Compound, Space group, System, Theory, Result
InCuHg2Mo3S10, P-1, (112) surface, an ML model of the study of adsorption in HSE06 (starting from r2SCAN's structures), E_ad of O using HSE06 1.40 eV
(10-10) Ho2CS surface, P63/mmc, -, an ML model of the study of adsorption in HSE06 (starting from r2SCAN's structures), E_ad of H using HSE06 -0.78 eV
Ba-Rh-In compound BaRh2In2, C2/m, (20-1) slab, ML-RPBE, RPBE-calculated hydrogen adsorption energy ΔE_H* -0.42 eV
(010) Zr4Al3Si3N5O11 surface, Cc, -, ML-r2SCAN, E_ads(H) from r2SCAN -0.46 eV
ScTh3Si4 (scandium thorium silicide), Pmm2, (001) slab, ML-RPBE, RPBE-calculated nitrogen adsorption energy ΔE_N* -1.43 eV
(10-1) H6C11S2N2O3 surface, Cm, -, ML-RPBE, "OH adsorption energy using the revised PBE functional of Hammer, Hansen and Nørskov 1.00 eV"
Ca-Ir-Al compound Ca2Ir7Al12, P-6, (21-30) slab, ML-RPBE, RPBE-calculated nitrogen adsorption energy ΔE_N* -0.66 eV
Y-Mg-Ag compound Y3Mg2Ag3, Cmcm, (023) slab, ML-RPBE, RPBE-calculated sulfur adsorption energy ΔE_S* -3.24 eV
Mo-Zr-Rh compound Mo2ZrRh, Fm-3m, (110) slab, an ML model of the study of adsorption in HSE06 (starting from r2SCAN's structures), E_ad of N using HSE06 -2.11 eV
Hf4Co2N (hafnium cobalt nitride), I4mm, (111) slab, ML-RPBE, RPBE-calculated oxygen adsorption energy ΔE_O* -2.93 eV
(100) Ti5GeAs2 surface, I4/mcm, -, an ML model of the study of adsorption in HSE06 (starting from r2SCAN's structures), E_ad of N using HSE06 -2.83 eV
HfZr4Sc5N8, R-3m, (01-12) surface, ML-RPBE, RPBE-calculated nitrogen adsorption energy ΔE_N* -2.01 eV
EuAu4P3 (europium gold phosphide), P4/mmm, (102) slab, an ML model of the study of adsorption in HSE06+D4 (starting from r2SCAN's structures), adsorption energy E_ads of CO calculated using HSE06 with the D4 dispersion correction -0.70 eV
Cr2CoN2 (chromium cobalt nitride), P4/mbm, (201) slab, ML-RPBE, RPBE-calculated hydrogen adsorption energy ΔE_H* -0.45 eV
Li-Rh-Ga compound Li2RhGa, Pbca, (001) slab, ML-RPBE, RPBE-calculated hydrogen adsorption energy ΔE_H* -0.36 eV
(10-1) PtSiSb2 surface, P21/c, -, ML-RPBE, RPBE-calculated hydrogen adsorption energy ΔE_H* -0.17 eV
LaGaSnGe (lanthanum gallium tin germanide), Pmmm, (010) slab, ML-r2SCAN, E_ads(O) from r2SCAN -0.73 eV
KLiPuBr6 (potassium lithium plutonium bromide), P-31c, (0001) slab, ML-r2SCAN, E_ads(H) from r2SCAN 0.29 eV
V-Fe-Ir-Al compound VFeIrAl, F-43m, (110) slab, ML-r2SCAN, E_ads(O) from r2SCAN -1.65 eV
Li3AsK4, P-43m, (110) surface, "ML-BEEF-vdW, on RPBE's structures", adsorption energy ΔE_ads of CO calculated with the BEEF-vdW functional -0.53 eV
Zn2AuSbO6, Ibca, (111) surface, ML-r2SCAN, E_ads(C) from r2SCAN 3.26 eV
calcium arsenate (Ca3(AsO4)2), P21/c, (100) slab, an ML model of the study of adsorption in HSE06+D4 (starting from r2SCAN's structures), adsorption energy E_ads of OH calculated using HSE06 with the D4 dispersion correction 1.99 eV
La-Cu-Al compound LaCuAl6, P4/mmm, (102) slab, ML-r2SCAN, E_ads(O) from r2SCAN -2.01 eV
Li-Al-Sn-Rh compound Li3AlSn8Rh8, P-42m, (221) slab, ML-RPBE, RPBE-calculated nitrogen adsorption energy ΔE_N* 0.40 eV
(10-1) InCu2SbSeS3 surface, P1, -, an ML model of the study of adsorption in HSE06 (starting from r2SCAN's structures), E_ad of S using HSE06 0.62 eV
LaMoYO6 (lanthanum molybdenum yttrium oxide), P21, (001) slab, ML-RPBE, RPBE-calculated hydrogen adsorption energy ΔE_H* -0.35 eV
molybdenum diphosphide (MoP2), Pmmn, (110) slab, ML-r2SCAN, E_ads(S) from r2SCAN -0.90 eV
Zr4FeC2 (zirconium iron carbide), Cmcm, (130) slab, ML-r2SCAN, E_ads(N) from r2SCAN -2.84 eV
Sr4Pt3Cu, Pmm2, (110) surface, ML-r2SCAN, E_ads(Cl) from r2SCAN -2.79 eV
Th2CH2, P-3m1, (01-11) surface, ML-r2SCAN, E_ads(H) from r2SCAN -0.75 eV
calcium metavanadate (CaV2O6), P-31m, (10-11) slab, an ML model of the study of adsorption in HSE06+D4 (starting from r2SCAN's structures), energy of adsorption of hydrogen from D4-corrected HSE06 -0.86 eV
(001) W5Bi5Se4S surface, P4/n, -, an ML model of the study of adsorption in HSE06 (starting from r2SCAN's structures), E_ad of O using HSE06 1.23 eV